Estimates from a network trained on simulations for known or invented materials:

Q: What does ML-r2SCAN+rVV10 give for amorphous As<sub>0.14</sub>Sb<sub>0.11</sub>Te<sub>0.44</sub>Se<sub>0.31</sub> (remark: a learned potential made the glass)?
A: The Young's modulus E is 18.2 GPa.

Q: What does ML-r2SCAN+rVV10 with HSE06 band edges give for a rhombohedral Al<sub>2</sub>O<sub>3</sub>(0001)/CuGaS<sub>2</sub>(110) stack?
A: The valence-band edge of Al<sub>2</sub>O<sub>3</sub> above that of CuGaS<sub>2</sub> is -2.72 eV.

Q: What does ML-r2SCAN with hybrid band edges give for amorphous Zn0.6Lu0.4O1.2 on GaN (remark: a learned potential made the glass; this method failed a lab check)?
A: The conduction band offset (barrier for electrons) is 0.09 eV.

Task: estimate the ML-r2SCAN+rVV10 result for Sr<sub>2</sub>GaGeP [P2<sub>1</sub>/m, No. 11].
Answer: conduction-band effective mass 0.45 m₀

Q: What does ML-r2SCAN give for the interface between W<sub>3</sub>Fe and ZrO<sub>2</sub> (remark: a learned potential made the glass)?
A: The work of adhesion W<sub>ad</sub> for rigid separation is 3.20 J m⁻².

Task: estimate the ML-r2SCAN result for ScPaN<sub>2</sub>Te [I4mm, No. 107].
Answer: conduction-band effective mass 2.38 m₀

Task: estimate the ML-r2SCAN result for amorphous Si80Mo20 oxide (remark: a learned potential made the glass).
Answer: static dielectric constant 4.81

Q: What does ML-r2SCAN give for CaPt<sub>3</sub>Ta<sub>2</sub> [Pnma, No. 62]?
A: The bulk modulus B<sub>0</sub> is 156 GPa.

Task: estimate the ML-r2SCAN result for a dilute Sc solute in Sn [I4/mmm].
Answer: solution enthalpy referenced to the pure solute element -0.66 eV

Task: estimate the ML-r2SCAN result for Ba2ZnGa2 [Immm].
Answer: predicted bandgap energy 0.00 eV

Q: What does ML-r2SCAN give for Sc2ZnIr3Si4 [P-4m2]?
A: The bulk modulus B<sub>0</sub> is 172 GPa.

Task: estimate the ML-r2SCAN result for amorphous Ti<sub>0.47</sub>As<sub>0.12</sub>P<sub>0.09</sub>S<sub>0.32</sub> (remark: a learned potential made the glass).
Answer: static dielectric constant 19.8

Task: estimate the ML-r2SCAN with HSE06 band edges result for a vacancy on the silicon sublattice (V<sub>Si</sub>) in Tb<sub>3</sub>CuSiSe<sub>7</sub> [P6<sub>3</sub>, No. 173] (at the defect's most favorable μ limit) (remark: further charges may be stable).
Answer: formation energy (E<sub>F</sub> = E<sub>g</sub>/2) 2.39 eV

Q: What does ML-r2SCAN give for Mg9Ge5 [P63/m] (at 300 K)?
A: The lattice thermal conductivity κ<sub>pure</sub> of isotopically pure material is 2.01 W/m·K.

Task: estimate the ML-r2SCAN result for ordered W<sub>0.25</sub>Mo<sub>0.75</sub>N<sub>2</sub> [P-6m2, No. 187].
Answer: predicted bandgap energy 0.97 eV

Task: estimate the ML-r2SCAN+rVV10 result for MgTiO<sub>3</sub>(0001) covered by Au(001) (remark: this method failed a lab check).
Answer: interface separation energy 0.77 J m⁻²

Task: estimate the ML-HSE06 result for AcScPuO<sub>6</sub> [P-31c, No. 163].
Answer: predicted bandgap energy 2.68 eV

Task: estimate the ML-r2SCAN+rVV10 result for Re(0001) on BaO-ended BaZrO3(001) (cubic perovskite structure) (remark: this method failed a lab check).
Answer: interface separation energy 0.86 J m⁻²

Task: estimate the ML-HSE06 + SOC result for the In<sub>0.0625</sub>Al<sub>0.3125</sub>Ga<sub>0.625</sub>P/Ge heterojunction, coherently strained to (001)-oriented GaP (remark: this method failed a lab check).
Answer: valence-band edge of In<sub>0.0625</sub>Al<sub>0.3125</sub>Ga<sub>0.625</sub>P above that of Ge -1.45 eV

Task: estimate the ML-r2SCAN with HSE06's shift result for amorphous Hf57Al18Ta14Mg11 oxide (remark: a learned potential made the glass; this method failed a lab check).
Answer: predicted optical band gap (Tauc) 5.14 eV

Q: What does an ML model of a dielectric-dependent hybrid + SOC give for β-Al0.75Ga1.25O3/β-Al1.25In0.25Ga0.5O3 on β-Al0.5In0.5GaO3(010) (remark: this method failed a lab check)?
A: The valence-band edge of β-Al<sub>0.75</sub>Ga<sub>1.25</sub>O<sub>3</sub> above that of β-Al<sub>1.25</sub>In<sub>0.25</sub>Ga<sub>0.5</sub>O<sub>3</sub> is 0.19 eV.

Task: estimate the ML-r2SCAN+rVV10 with HSE06 band edges result for Gd on Sb's site in Rb3Sb [P63/mmc] (in the growth that favours it most) (remark: further charges may be stable).
Answer: formation energy (E<sub>F</sub> = E<sub>g</sub>/2) 1.71 eV

Q: What does ML-r2SCAN+rVV10 give for Cs<sub>3</sub>NbTl<sub>3</sub>AtBr<sub>13</sub> [P-3m1, No. 164]?
A: The m<sub>h</sub>* is 2.38 m₀.

Task: estimate the ML-r2SCAN+rVV10 result for GeS(100) grown on hexagonal GaP(0001) (remark: this method failed a lab check).
Answer: work of separation per unit area 0.60 J m⁻²

Task: estimate the ML-r2SCAN+rVV10 result for Y-terminated YB<sub>2</sub>(11−21) covered by V(110) (remark: this method failed a lab check).
Answer: interface separation energy 3.20 J m⁻²

Task: estimate the ML-r2SCAN+rVV10 with HSE06 band edges result for a MgB<sub>4</sub>(001)/TiS<sub>3</sub>(101) stack.
Answer: valence-band edge of MgB<sub>4</sub> above that of TiS<sub>3</sub> 0.83 eV

Q: What does ML-r2SCAN+rVV10 give for amorphous Hf<sub>0.52</sub>Nb<sub>0.44</sub>Si<sub>0.04</sub>O<sub>2.22</sub> (remark: a learned potential made the glass)?
A: The Young's modulus E is 105 GPa.

Q: What does ML-r2SCAN+rVV10 give for NbSe<sub>2</sub>ICl [P-1, No. 2]?
A: The m<sub>h</sub>* is 2.39 m₀.

Task: estimate the ML-r2SCAN result for a (11-2) slab of α-BaHf(PO<sub>4</sub>)<sub>2</sub> (from the bulk band edges).
Answer: ionisation energy 7.89 eV

Q: What does an ML model of a learned potential give for amorphous Ge<sub>0.29</sub>Sb<sub>0.35</sub>Te<sub>0.25</sub>Se<sub>0.11</sub>?
A: The density ρ is 5.57 g cm⁻³.

Task: estimate the ML-r2SCAN result for Sr4PdAu3 [Pmm2].
Answer: ΔE<sub>f</sub> -0.77 eV atom⁻¹

Q: What does ML-r2SCAN give for NiCa [R-3m]?
A: The bulk modulus B<sub>0</sub> is 37.3 GPa.